Surrogate-model predictions for possibly hypothetical materials (not simulated directly).

Crystal  Theory  Dipole potential step across the interface [eV]
hexagonal AlN(10-10)/trigonal CaCd2Sb2(0001)  ML-r2SCAN+rVV10  0.07
Fm-3m K2SnCl6(110) on P-4m2 InGaAs2(112) [zincblende (110)]  ML-r2SCAN+rVV10  -0.07
antifluorite Na2Te(111)/cubic ZrO2(110), fit 2  ML-r2SCAN+rVV10  -0.33
CaCu5-type ThIr5(10-10)/cubic Si(111), fit 3  ML-r2SCAN+rVV10  0.39
hexagonal Re(10-10)/apatite Ca5P3O12F(11-20)  ML-r2SCAN+rVV10  1.92
rhombohedral Ba3Nb2O8(01-15)/orthorhombic CsPbBr3(010)  ML-r2SCAN+rVV10  -1.03
R-3c NaNO3(10-14) on I-4 Cu2ZnSnS4(001)  ML-r2SCAN+rVV10  -0.88
hexagonal TlInS2(0001)/trigonal Te(10-10)  ML-r2SCAN+rVV10  -0.27